ML estimates for known or invented materials (not first-principles results):

According to ML-r²SCAN+rVV10 with HSE06 band edges, Pnma Ni2Si(001) on Pnma MoO3(100) (remark: this method failed a lab check) has an electron barrier of 0.22 eV.
At the ML-r²SCAN+rVV10 with HSE06 band edges level, a fcc Al(100)/cubic BaO(100) stack (remark: this method failed a lab check) shows an electron barrier of 0.41 eV.
According to ML-r²SCAN+rVV10 with HSE06 band edges, P63/mmc PtSb(10-10) on Pm-3m BaSnO3(100) (remark: this method failed a lab check) has an electron barrier of 0.06 eV.
According to ML-r²SCAN+rVV10 with HSE06 band edges, a rock-salt LaBi(100)/rhombohedral Sb2TeSe2(0001) stack (remark: this method failed a lab check) has an electron barrier of -0.28 eV.
According to ML-r²SCAN+rVV10 with HSE06 band edges, a cubic TiN(100)/wolframite InNbO4(110) stack (remark: this method failed a lab check) has an electron barrier of 0.93 eV.
According to ML-r²SCAN+rVV10 with HSE06 band edges, a hexagonal Ru(10-11)/tetragonal InGaAs2(001) [zincblende (100)] stack, coincidence cell 4 (remark: this method failed a lab check) has an electron barrier of 0.12 eV.
At the ML-r²SCAN+rVV10 with HSE06 band edges level, a tetragonal Sn(100)/orthorhombic NaAlF4(010) stack (remark: this method failed a lab check) shows an electron barrier of 3.52 eV.
According to ML-r²SCAN+rVV10 with HSE06 band edges, a tetragonal PdHg(101)/trirutile MgTa2O6(100) stack (remark: this method failed a lab check) has an electron barrier of 0.63 eV.
At the ML-r²SCAN+rVV10 with HSE06 band edges level, a hexagonal WC(10-10)/cubic ZnAl2O4(100) stack, coincidence cell 3 (remark: this method failed a lab check) shows an electron barrier of 2.21 eV.
According to ML-r²SCAN+rVV10 with HSE06 band edges, a rhombohedral Bi(01-12)/orthorhombic Ag3PS4(100) stack, coincidence cell 2 (remark: this method failed a lab check) has an electron barrier of 0.96 eV.
According to ML-r²SCAN+rVV10 with HSE06 band edges, a hexagonal Mg(0001)/CuYSe2(101) [I-42d] stack (remark: this method failed a lab check) has an electron barrier of 0.58 eV.
At the ML-r²SCAN+rVV10 with HSE06 band edges level, Fm-3m InTe(111) on P4/nmm SrZrN2(001) (remark: this method failed a lab check) shows an electron barrier of 0.98 eV.
At the ML-r²SCAN+rVV10 with HSE06 band edges level, Fm-3m Pt(111) on R-3m Ba3P2O8(0001) (remark: this method failed a lab check) shows an electron barrier of 5.46 eV.
According to ML-r²SCAN+rVV10 with HSE06 band edges, a fcc Ag(100)/tetragonal Na2HgO2(110) stack (remark: this method failed a lab check) has an electron barrier of 0.44 eV.
At the ML-r²SCAN+rVV10 with HSE06 band edges level, Fm-3m Ag(111) on I41/amd ZrGeO4(100) (remark: this method failed a lab check) shows an electron barrier of 1.57 eV.
At the ML-r²SCAN+rVV10 with HSE06 band edges level, a cubic TbHg(100)/orthorhombic Sb2Se3(100) stack (remark: this method failed a lab check; 4f levels left out) shows an electron barrier of 0.43 eV.